Q: What does ML-r2SCAN+rVV10 give for non-crystalline 50.8Ta2O5-18.6La2O3-30.5SiO2 (mol%) (remark: a learned potential made the glass)?
A: The density ρ is 6.59 g cm⁻³.

Task: estimate the ML-HSE06 + spin-orbit coupling result for the junction between AlxGa1−xAs (x = 0.75) and Al0.9375Ga0.0625As0.875P0.125 on InP(110) (remark: this method failed a lab check).
Answer: VBM of Al0.75Ga0.25As relative to Al0.9375Ga0.0625As0.875P0.125 0.13 eV

Q: What does ML-r2SCAN+rVV10 with HSE06 band edges give for the zirconium trisulfide (001)/cubic gallium nitride (111)A interface, coincidence cell 2?
A: The VBM of ZrS3 relative to GaN is 1.02 eV.

Task: estimate the ML-r²SCAN result for RbKAl2Ta2O6F6 (Cm).
Answer: formation energy -3.36 eV per atom

Q: What does ML-r2SCAN+rVV10 with HSE06 band edges give for 1L tin selenide/hafnium ditelluride (remark: this method failed a lab check)?
A: The n-type barrier height is 1.44 eV.

Task: estimate the ML-r2SCAN+rVV10 result for amorphous Si29Ta29B23Ca19 oxide (remark: a learned potential made the glass).
Answer: formation energy -2.97 eV per atom

Q: What does an ML model of the study of a defect (r2SCAN, against HSE06's band edges) give for aluminum on the silicon site in Zn2SiO4 phase IV (remark: further charges may be stable)?
A: The defect formation enthalpy at mid-gap E_F under the growth conditions most favourable to the defect is 1.53 eV.

Q: What does ML-r2SCAN+rVV10 give for amorphous Al61B15Sr15Si9 oxide (remark: a learned potential made the glass)?
A: The modulus of elasticity is 91 GPa.